Machine-learning estimates, not calculations

{"formula": "monoclinic ZrO2", "sg": "P21/c, #14", "case": "niobium-niobium pair (Nb_Zr–Nb_Zr)", "xc": "estimated HSE06 hybrid DFT", "remark": "shallow levels aren't counted", "(1+/2+) CTL above the VBM [eV]": 3.6}
{"formula": "4H-SiC", "case": "germanium-tungsten pair (Ge_C–W_C)", "xc": "ML-estimated HSE06 hybrid DFT", "remark": "shallow levels aren't counted", "(0/1+) CTL below the CBM [eV]": 0.74}